ML estimates for known or invented materials:

Compound  Space group  System  Theory  Remark  Defect's formation energy in mid-gap, under the growth that favours it [eV]
MoBi2O6  Aea2  interstitial nitrogen  an ML model of the study of a defect (r2SCAN, against HSE06's band edges)  further charges may be stable  4.24